formula & symmetry & system & method & remark & acceptor level (0/-1) above E_v [eV] \\
\hline
Zn4BeS5 & I-4m2 & Fe on Zn's site & ML-r²SCAN with HSE06 band edges & further charges may be stable & 3.04 \\
GeSeS & P21/c & Sb on Ge's site & ML-hybrid DFT (HSE06) & further charges may be stable & 1.57 \\